# Approximate values from a learned model for possibly hypothetical materials (not first-principles results)

With ML-r2SCAN+rVV10, we obtain for defect chalcopyrite ZnAl₂Se₄ (remark: without LO-TO splitting) a top zone-centre optical mode of 379 cm^-1.
With ML-DFT-r2SCAN, we obtain for Na₂BaSi₂O₆ [P2₁] (remark: without LO-TO splitting) a top zone-centre optical mode of 1057 cm^-1.
With ML-DFT-r2SCAN, we obtain for orthorhombic perovskite YInO₃ (remark: without LO-TO splitting) a top zone-centre optical mode of 633 cm^-1.
Calculations on MgPt₃(SeO₄)₆ [R3] with ML-DFT-r2SCAN (remark: without LO-TO splitting) yield a top zone-centre optical mode of 962 cm^-1.
Calculations on SrCaPa₂O₇ [Imma] with ML-DFT-r2SCAN (remark: without LO-TO splitting) yield a top zone-centre optical mode of 739 cm^-1.
With ML-DFT-r2SCAN, we obtain for LiMnCrS3 [R3c] (remark: without LO-TO splitting) a top zone-centre optical mode of 367 cm^-1.
With ML-r2SCAN+U, we obtain for Mg7Zn2Fe8CuO22 [F-43m] (remark: without LO-TO splitting) a top zone-centre optical mode of 656 cm^-1.
With ML-PBEsol+U, we obtain for Ba₃YbOs₂O₉ [P6₃/mmc] (remark: without LO-TO splitting) a top zone-centre optical mode of 800 cm^-1.
With ML-DFT-r2SCAN, we obtain for LiScO2 [I41/amd] (remark: without LO-TO splitting) a top zone-centre optical mode of 537 cm^-1.
Calculations on Na9Fe9O19 [P3m1] with ML-r2SCAN+U (remark: without LO-TO splitting) yield a top zone-centre optical mode of 687 cm^-1.
With ML-r2SCANh, we obtain for ZnZrN₂ [P3m1] (remark: without LO-TO splitting) a top zone-centre optical mode of 700 cm^-1.
Calculations on BaMn₄BeO₁₂ [Fdd2] with ML-r2SCAN+U (remark: without LO-TO splitting) yield a top zone-centre optical mode of 982 cm^-1.
Calculations on MgZn₂Ga [P4/mmm] with ML-DFT-r2SCAN (remark: without LO-TO splitting) yield a top zone-centre optical mode of 223 cm^-1.
Calculations on CuSc₃O₅ [C2/c] with ML-PBEsol+U (remark: without LO-TO splitting) yield a top zone-centre optical mode of 691 cm^-1.
With ML-DFT-r2SCAN, we obtain for CaBi2Sb2O7 [Pmn21] (remark: without LO-TO splitting) a top zone-centre optical mode of 715 cm^-1.
With ML-DFT-r2SCAN, we obtain for Cu2Ru3O8 [C2/m] (remark: without LO-TO splitting) a top zone-centre optical mode of 670 cm^-1.
With ML-r2SCAN+U, we obtain for NiGeTeO₆ [P3̄1c] (remark: without LO-TO splitting) a top zone-centre optical mode of 738 cm^-1.
Calculations on BaBAsO5 [P3121] with ML-DFT-r2SCAN (remark: without LO-TO splitting) yield a top zone-centre optical mode of 1106 cm^-1.
With ML-PBEsol+U, we obtain for Ba₂HgS₅ [Pnma] (remark: without LO-TO splitting) a top zone-centre optical mode of 473 cm^-1.
With ML-DFT-r2SCAN, we obtain for CaY₂BiO₆ [R3] (remark: without LO-TO splitting) a top zone-centre optical mode of 567 cm^-1.
Calculations on BiGdS3 [P21/c] with ML-DFT-r2SCAN (remark: without LO-TO splitting) yield a top zone-centre optical mode of 321 cm^-1.
With ML-r2SCAN+rVV10, we obtain for InBaSbSe [R3m] (remark: without LO-TO splitting) a top zone-centre optical mode of 182 cm^-1.
With ML-DFT-r2SCAN, we obtain for LiMnPO₄ [Cc] (remark: without LO-TO splitting) a top zone-centre optical mode of 1102 cm^-1.
With ML-DFT-r2SCAN, we obtain for CsK2Cl3·2H2O [C2/c] (remark: without LO-TO splitting) a top zone-centre optical mode of 3586 cm^-1.